Machine-learning estimates for known or invented materials.

We ran ML-r²SCAN+rVV10 with HSE06 band edges on the W₅Si₃ (101) [I4/mcm]/HgTe (0001) [P6₃/mmc] interface (remark: this method failed a lab check) and found that its electron barrier height is -0.2 eV. We ran ML-r²SCAN+rVV10 with HSE06 band edges on the Ni₃Sn₄ (001) [C2/m]/AgAlO₂ (101̄0) [P6₃/mmc] interface (remark: this method failed a lab check) and found that its electron barrier height is 0.7 eV. We ran ML-r²SCAN+rVV10 with HSE06 band edges on the YbPd (110) [Pm3̄m]/CaSO₄ (010) [Cmcm] interface (remark: this method failed a lab check) and found that its electron barrier height is 2.3 eV. We ran ML-r²SCAN+rVV10 with HSE06 band edges on R-3m SrSn2As2(0001) on Pbcn Rh2O3(100) (remark: this method failed a lab check) and found that its electron barrier height is 1.2 eV.